Calculated results with some random noise added

| formula | space group | case | method | remark | result |
|---|---|---|---|---|---|
| α-quartz SiO2 | - | nearest-neighbor pair of an extra, interstitial Na atom and substitutional B on the Si sublattice | approximate HSE06 | the host may rearrange around B_Si–Na_i(-2); some electrons of B_Si–Na_i(-2) may be the host's own; the host may rearrange around Na_i(-1) | pair binding energy (B_Si(-1) + Na_i(-1) → B_Si–Na_i(-2)) -0.23 eV |
| diamond cubic Si | Fd-3m | single Te atom replacing Si in the first coordination shell of Pt on the Si sublattice | approximate HSE06 | - | E_B (neutral) 1.53 eV |
| wurtzite GaN | - | In on the Ga sublattice with Mn occupying one Ga site as its nearest neighbour | approximate HSE06 | - | association energy for In_Ga(0) + Mn_Ga(0) → In_Ga–Mn_Ga(0) 0.43 eV |
| 2H-AlN | - | nearest-neighbour pair of a single Ga atom replacing Al and the Y-on-Al substitution | approximate HSE06 | - | binding energy (positive if they attract) (between neutral defects) -0.32 eV |